Properties predicted by machine learning.

GaAsSb (43.75% Sb)/Hg₀.₁₈₇₅Zn₀.₁₈₇₅Mg₀.₆₂₅S, pseudomorphic on InP(001) was studied in ML-HSE06 + SOC (remark: this method failed a lab check), where its conduction band offset of Hg₀.₁₈₇₅Zn₀.₁₈₇₅Mg₀.₆₂₅S with respect to GaAs₀.₅₆₂₅Sb₀.₄₃₇₅ equals 0.03 eV.

Within ML-HSE06 + SOC, InGaSb (12.5% In)/AlAsP (6.25% P), pseudomorphic on InAs₀.₆₂₅Sb₀.₃₇₅(001) (remark: this method failed a lab check) is found to have a conduction band offset of AlAs₀.₉₃₇₅P₀.₀₆₂₅ with respect to In₀.₁₂₅Ga₀.₈₇₅Sb of -0.07 eV.

Within ML-HSE06 + SOC, SiGe (87.5% Ge)/Ge, pseudomorphic on GaAs(110) (remark: this method failed a lab check) is found to have a conduction band offset of Ge with respect to Si₀.₁₂₅Ge₀.₈₇₅ of 0.01 eV.

Within ML-HSE06 + SOC, In₀.₃₁₂₅Ga₀.₆₈₇₅As₀.₂₅P₀.₇₅/InGaP (31.25% In), pseudomorphic on GaAs(001) (remark: this method failed a lab check) is found to have a conduction band offset of In₀.₃₁₂₅Ga₀.₆₈₇₅P with respect to In₀.₃₁₂₅Ga₀.₆₈₇₅As₀.₂₅P₀.₇₅ of 0.13 eV.

GaSb/MgS₀.₁₈₇₅Se₀.₃₁₂₅Te₀.₅, pseudomorphic on InAs₀.₆₈₇₅P₀.₃₁₂₅(001) was studied in ML-HSE06 + SOC (remark: this method failed a lab check), where its conduction band offset of MgS₀.₁₈₇₅Se₀.₃₁₂₅Te₀.₅ with respect to GaSb equals 0.39 eV.

Within ML-HSE06 + SOC, Cd₀.₈₁₂₅Mg₀.₁₈₇₅S₀.₁₂₅Te₀.₈₇₅/HgZnTe (43.75% Hg), pseudomorphic on CdTe(001) (remark: this method failed a lab check) is found to have a conduction band offset of Hg₀.₄₃₇₅Zn₀.₅₆₂₅Te with respect to Cd₀.₈₁₂₅Mg₀.₁₈₇₅S₀.₁₂₅Te₀.₈₇₅ of -0.34 eV.

Within ML-HSE06 + SOC, In₀.₆₈₇₅Al₀.₃₁₂₅As₀.₅₆₂₅P₀.₄₃₇₅/Al₀.₅₆₂₅Ga₀.₄₃₇₅As₀.₂₅Sb₀.₇₅, pseudomorphic on InAs(001) (remark: this method failed a lab check) is found to have a conduction band offset of Al₀.₅₆₂₅Ga₀.₄₃₇₅As₀.₂₅Sb₀.₇₅ with respect to In₀.₆₈₇₅Al₀.₃₁₂₅As₀.₅₆₂₅P₀.₄₃₇₅ of 0.66 eV.

Within ML-HSE06 + SOC, Al0.0625Ga0.9375P0.6875Sb0.3125/In0.5Al0.5P on GaAs(001) (remark: this method failed a lab check) is found to have a conduction band offset of In₀.₅Al₀.₅P with respect to Al₀.₀₆₂₅Ga₀.₉₃₇₅P₀.₆₈₇₅Sb₀.₃₁₂₅ of -0.20 eV.

AlAsP (75% P)/AlAsP (37.5% P), pseudomorphic on GaAs(001) was studied in ML-HSE06 + SOC (remark: this method failed a lab check), where its conduction band offset of AlAs₀.₆₂₅P₀.₃₇₅ with respect to AlAs₀.₂₅P₀.₇₅ equals 0.17 eV.

Within ML-HSE06 + SOC, In0.1875Ga0.8125As/In0.1875Al0.8125As0.1875P0.8125 on GaAs(110) (remark: this method failed a lab check) is found to have a conduction band offset of In₀.₁₈₇₅Al₀.₈₁₂₅As₀.₁₈₇₅P₀.₈₁₂₅ with respect to In₀.₁₈₇₅Ga₀.₈₁₂₅As of 0.16 eV.

Within ML-HSE06 + SOC, AlGaSb (56.25% Al)/InAlSb (87.5% In), pseudomorphic on In₀.₀₆₂₅Ga₀.₉₃₇₅Sb(001) (remark: this method failed a lab check) is found to have a conduction band offset of In₀.₈₇₅Al₀.₁₂₅Sb with respect to Al₀.₅₆₂₅Ga₀.₄₃₇₅Sb of -0.43 eV.

Within ML-HSE06 + SOC, InAlAs (62.5% In)/In₀.₆₈₇₅Al₀.₁₂₅Ga₀.₁₈₇₅As, pseudomorphic on InP(001) (remark: this method failed a lab check) is found to have a conduction band offset of In₀.₆₈₇₅Al₀.₁₂₅Ga₀.₁₈₇₅As with respect to In₀.₆₂₅Al₀.₃₇₅As of -0.31 eV.

In₀.₈₁₂₅Al₀.₁₈₇₅As₀.₆₂₅P₀.₃₇₅/In₀.₆₈₇₅Al₀.₃₁₂₅As₀.₀₆₂₅P₀.₉₃₇₅, pseudomorphic on InAs(001) was studied in ML-HSE06 + SOC (remark: this method failed a lab check), where its conduction band offset of In₀.₆₈₇₅Al₀.₃₁₂₅As₀.₀₆₂₅P₀.₉₃₇₅ with respect to In₀.₈₁₂₅Al₀.₁₈₇₅As₀.₆₂₅P₀.₃₇₅ equals 0.39 eV.

Within ML-HSE06 + SOC, GaAs0.5625Sb0.4375/ZnS0.5625Te0.4375 on In0.49Ga0.51As(001) (remark: this method failed a lab check) is found to have a conduction band offset of ZnS₀.₅₆₂₅Te₀.₄₃₇₅ with respect to GaAs₀.₅₆₂₅Sb₀.₄₃₇₅ of 0.41 eV.

AlGaN (50% Al)/InAs, pseudomorphic on GaN(0001) was studied in ML-HSE06 + SOC (remark: this method failed a lab check), where its conduction band offset of InAs with respect to Al₀.₅Ga₀.₅N equals -1.35 eV.

Al0.125Ga0.875As/In0.625Al0.375As0.8125Sb0.1875 on In0.232Ga0.768As(001) was studied in ML-HSE06 + SOC (remark: this method failed a lab check), where its conduction band offset of In₀.₆₂₅Al₀.₃₇₅As₀.₈₁₂₅Sb₀.₁₈₇₅ with respect to Al₀.₁₂₅Ga₀.₈₇₅As equals -0.04 eV.